Task: estimate the ML-r2SCAN with HSE06's shift result for amorphous indium-germanium-arsenic-antimony (34 at.% In, 5 at.% Ge, 41 at.% As and 20 at.% Sb) (remark: a learned potential made the glass; this method failed a lab check).
Answer: predicted Tauc gap 0.42 eV

Q: What does ML-r2SCAN with HSE06's shift give for amorphous Al46Y32La22 oxide (remark: a learned potential made the glass; this method failed a lab check)?
A: The predicted Tauc gap is 5.72 eV.

Q: What does ML-r2SCAN with HSE06's shift give for amorphous antimony-selenium-sulfur (13 at.% Sb, 81 at.% Se and 6 at.% S) (remark: a learned potential made the glass; this method failed a lab check)?
A: The predicted Tauc gap is 1.30 eV.

Task: estimate the ML-r2SCAN with HSE06's shift result for amorphous Hf-doped MgO (23 cation % Hf) (remark: a learned potential made the glass; this method failed a lab check).
Answer: predicted Tauc gap 5.10 eV

Task: estimate the ML-r2SCAN with HSE06's shift result for a-Si₂₇.₉B₅.₅Zr₃.₃O₄₈.₈N₁₄.₆ (remark: a learned potential made the glass; this method failed a lab check).
Answer: predicted Tauc gap 4.64 eV

Q: What does ML-r2SCAN with HSE06's shift give for a-Sc-Hf-O (cation ratio Sc:Hf = 54:46) (remark: a learned potential made the glass; this method failed a lab check)?
A: The predicted Tauc gap is 5.42 eV.

Q: What does ML-r2SCAN with HSE06's shift give for a-Hf₂₅Si₁₀.₈Ti₂.₇O₃₀.₈N₃₀.₈ (remark: a learned potential made the glass; this method failed a lab check)?
A: The predicted Tauc gap is 3.31 eV.

Task: estimate the ML-r2SCAN with HSE06's shift result for amorphous arsenic-antimony-tellurium-sulfur (18 at.% As, 14 at.% Sb, 52 at.% Te and 16 at.% S) (remark: a learned potential made the glass; this method failed a lab check).
Answer: predicted Tauc gap 0.76 eV

Q: What does ML-r2SCAN with HSE06's shift give for amorphous germanium-tellurium-sulfur (67 at.% Ge, 16 at.% Te and 17 at.% S) (remark: a learned potential made the glass; this method failed a lab check)?
A: The predicted Tauc gap is 0.38 eV.

Q: What does ML-r2SCAN with HSE06's shift give for amorphous As16Ge29P23Te32 (remark: a learned potential made the glass; this method failed a lab check)?
A: The predicted Tauc gap is 0.45 eV.

Task: estimate the ML-r2SCAN with HSE06's shift result for a-Si-Ca-Nb-O (cation ratio Si:Ca:Nb = 54:35:11) (remark: a learned potential made the glass; this method failed a lab check).
Answer: predicted Tauc gap 4.88 eV

Q: What does ML-r2SCAN with HSE06's shift give for amorphous magnesium-selenium-sulfur (11 at.% Mg, 46 at.% Se and 43 at.% S) (remark: a learned potential made the glass; this method failed a lab check)?
A: The predicted Tauc gap is 1.75 eV.

Q: What does ML-r2SCAN with HSE06's shift give for a-B-Mg-Al-O (cation ratio B:Mg:Al = 66:18:16) (remark: a learned potential made the glass; this method failed a lab check)?
A: The predicted Tauc gap is 7.08 eV.

Q: What does ML-r2SCAN with HSE06's shift give for amorphous indium-germanium-tellurium (33 at.% In, 19 at.% Ge and 48 at.% Te) (remark: a learned potential made the glass; this method failed a lab check)?
A: The predicted Tauc gap is 0.53 eV.

Q: What does ML-r2SCAN with HSE06's shift give for amorphous Bi57La37Si6 oxide (remark: a learned potential made the glass; this method failed a lab check)?
A: The predicted Tauc gap is 3.27 eV.

Task: estimate the ML-r2SCAN with HSE06's shift result for amorphous germanium-arsenic-antimony-selenium (6 at.% Ge, 37 at.% As, 10 at.% Sb and 47 at.% Se) (remark: a learned potential made the glass; this method failed a lab check).
Answer: predicted Tauc gap 1.32 eV

Task: estimate the ML-r2SCAN with HSE06's shift result for amorphous germanium-arsenic-antimony-selenium (17 at.% Ge, 22 at.% As, 24 at.% Sb and 37 at.% Se) (remark: a learned potential made the glass; this method failed a lab check).
Answer: predicted Tauc gap 0.82 eV

Q: What does ML-r2SCAN with HSE06's shift give for a-Hf-Al-Si-Lu-O (cation ratio Hf:Al:Si:Lu = 45:23:19:13) (remark: a learned potential made the glass; this method failed a lab check)?
A: The predicted Tauc gap is 5.79 eV.

Task: estimate the ML-r2SCAN with HSE06's shift result for amorphous germanium-antimony-boron-tellurium (23 at.% Ge, 11 at.% Sb, 8 at.% B and 58 at.% Te) (remark: a learned potential made the glass; this method failed a lab check).
Answer: predicted Tauc gap 0.63 eV

Task: estimate the ML-r2SCAN with HSE06's shift result for amorphous Al61Si39 oxynitride with 27% N (remark: a learned potential made the glass; this method failed a lab check).
Answer: predicted Tauc gap 5.30 eV

Q: What does ML-r2SCAN with HSE06's shift give for a-Ca-Zr-P-O (cation ratio Ca:Zr:P = 59:33:8) (remark: a learned potential made the glass; this method failed a lab check)?
A: The predicted Tauc gap is 5.30 eV.

Q: What does ML-r2SCAN with HSE06's shift give for amorphous Hf76Sc12Si12 oxynitride with 43% N (remark: a learned potential made the glass; this method failed a lab check)?
A: The predicted Tauc gap is 3.51 eV.

Task: estimate the ML-r2SCAN with HSE06's shift result for a-Hf-Si-Al-O (cation ratio Hf:Si:Al = 57:28:15) (remark: a learned potential made the glass; this method failed a lab check).
Answer: predicted Tauc gap 5.80 eV

Task: estimate the ML-r2SCAN with HSE06's shift result for amorphous zirconium-tellurium-selenium (10 at.% Zr, 77 at.% Te and 13 at.% Se) (remark: a learned potential made the glass; this method failed a lab check).
Answer: predicted Tauc gap 0.65 eV

Q: What does ML-r2SCAN with HSE06's shift give for a-La₄₅.₇O₂₆.₁N₂₈.₃ (remark: a learned potential made the glass; this method failed a lab check)?
A: The predicted Tauc gap is 2.58 eV.

Q: What does ML-r2SCAN with HSE06's shift give for amorphous Nb41S59 (remark: a learned potential made the glass; this method failed a lab check)?
A: The predicted Tauc gap is 2.34 eV.

Task: estimate the ML-r2SCAN with HSE06's shift result for amorphous arsenic-antimony-tellurium-selenium (17 at.% As, 30 at.% Sb, 50 at.% Te and 3 at.% Se) (remark: a learned potential made the glass; this method failed a lab check).
Answer: predicted Tauc gap 0.64 eV

Task: estimate the ML-r2SCAN with HSE06's shift result for amorphous Zn44Si29W14Hf13 oxide (remark: a learned potential made the glass; this method failed a lab check).
Answer: predicted Tauc gap 4.46 eV

Task: estimate the ML-r2SCAN with HSE06's shift result for amorphous Nb76Al15P9 oxide (remark: a learned potential made the glass; this method failed a lab check).
Answer: predicted Tauc gap 4.25 eV

Task: estimate the ML-r2SCAN with HSE06's shift result for amorphous bismuth-antimony-selenium (33 at.% Bi, 16 at.% Sb and 51 at.% Se) (remark: a learned potential made the glass; this method failed a lab check).
Answer: predicted Tauc gap 1.15 eV

Task: estimate the ML-r2SCAN with HSE06's shift result for a-Sr-Nb-O (cation ratio Sr:Nb = 65:35) (remark: a learned potential made the glass; this method failed a lab check).
Answer: predicted Tauc gap 4.76 eV

Q: What does ML-r2SCAN with HSE06's shift give for a-Zn-W-Hf-O (cation ratio Zn:W:Hf = 55:24:21) (remark: a learned potential made the glass; this method failed a lab check)?
A: The predicted Tauc gap is 4.05 eV.